Rough figures, taken from calculations and perturbed at random.

The approximate DFT-HSE06 result for the binding energy of the complex (> 0 is attractive) for Nb<sub>W</sub><sup>1-</sup> + P<sub>Se</sub><sup>0</sup> → (Nb<sub>W</sub>-P<sub>Se</sub>)<sup>1-</sup> of a niobium atom occupying a tungsten lattice site next to a phosphorus atom occupying a selenium lattice site (NbW–PSe) in 2H-tungsten diselenide is about -0.16 eV.
Estimated binding energy of the complex (> 0 is attractive) for Be<sub>B</sub><sup>1-</sup> + Va<sub>B</sub><sup>1-</sup> → (Be<sub>B</sub>-Va<sub>B</sub>)<sup>2-</sup> for Be on B's site next to a vacancy of B in h-BN (P63/mmc) (remark: Be_B–v_B can rearrange into a lower defect; v_B can rearrange into a lower defect) (approximate DFT-r2SCAN): about -0.42 eV.
When a nitrogen atom occupying an oxygen lattice site next to a hydrogen interstitial defect (N<sub>O</sub>–H<sub>i</sub>) in wurtzite zinc oxide (No. 186) (remark: N_O–H_i(+4) may not be converged; the host may rearrange around N_O(+3)) is treated with approximate DFT-HSE06, the binding energy of the complex (> 0 is attractive) for Fermi level at the valence band maximum is -1.1 eV.
Question: For a nitrogen atom occupying an oxygen lattice site next to a vacant oxygen site (NO–VO) in α-tin monoxide, what is the binding energy of the complex (> 0 is attractive) for Fermi level at the valence band maximum in approximate DFT-HSE06? Answer: 0.86 eV.
